an ML model of the study of adsorption in HSE06 (starting from r2SCAN's structures) predicts that the (110) facet of Mn<sub>2</sub>CoAlC (space group P4/mmm, No. 123) has a hybrid-DFT (HSE06) adsorption energy for *F of -1.20 eV.